Estimated by a model fitted to DFT

ZrGeTe4(010) with a WB2(0001) overlayer
functional: ML-estimated r2SCAN+rVV10
remark: this method failed a lab check: work of separation
work of separation (WoS): 2.14 J m⁻²

TaIr3(111) with a TmAu(110) overlayer
functional: ML-estimated r2SCAN+rVV10
work of separation (WoS): 3.7 J m⁻²

fluorite-type NiSi2(110)–Ti(0001) interface
functional: ML-estimated r2SCAN+rVV10
remark: this method has passed no lab check, and failed one on pairs that react
interfacial cleavage energy: 4.28 J m⁻²

ZrW2(110) with an YbIn(100) overlayer
functional: ML-estimated r2SCAN+rVV10
work of separation (WoS): 3.56 J m⁻²

rhombohedral GeTe(11-20) with a Nb3Pt(110) overlayer
functional: ML-estimated r2SCAN+rVV10
remark: this method failed a lab check: work of separation
work of separation (WoS): 3.2 J m⁻²

B6As(01-12) with a RbAlF4(100) overlayer
functional: ML-estimated r2SCAN+rVV10
work of separation (WoS): 0.89 J m⁻²

Y2C3(100) with a WN(10-12) overlayer
functional: ML-estimated r2SCAN+rVV10
work of separation (WoS): 3.65 J m⁻²

rock salt-type NaCl(001)–AgMg(110) interface
functional: ML-estimated r2SCAN+rVV10
remark: this method failed a lab check: a work of adhesion's change between two substrates
interfacial cleavage energy: 0.32 J m⁻²

fluorite-type CoSi2(110)–Au(111) interface
functional: ML-estimated r2SCAN+rVV10
remark: this method has passed no lab check, and failed one on pairs that react
interfacial cleavage energy: 2.52 J m⁻²

Ti4O5(101) with a Mo2N(101) overlayer
functional: ML-estimated r2SCAN+rVV10
work of separation (WoS): 4.17 J m⁻²

Cu2HgSiS4(110) with a Li3PO4(100) overlayer
functional: ML-estimated r2SCAN+rVV10
work of separation (WoS): 0.3 J m⁻²

cubic HfO2(110) with a LiCoO2(0001) overlayer
functional: ML-estimated r2SCAN+rVV10
work of separation (WoS): 1.85 J m⁻²

MgAl2C2(0001) with a ZrPtGe(001) overlayer
functional: ML-estimated r2SCAN+rVV10
remark: this method failed a lab check: work of separation
work of separation (WoS): 2.05 J m⁻²

NaMgF3(010) with a Fe4N(110) overlayer
functional: ML-estimated r2SCAN+rVV10
remark: this method failed a lab check: work of separation
work of separation (WoS): 0.89 J m⁻²

I4/m CsAgO(110) on P63/mmc MoSe2(0001)
functional: ML-estimated r2SCAN+rVV10
work of separation (WoS): 0.33 J m⁻²

AlSb(110) with a Bi2O3(010) overlayer
functional: ML-estimated r2SCAN+rVV10
work of separation (WoS): 0.4 J m⁻²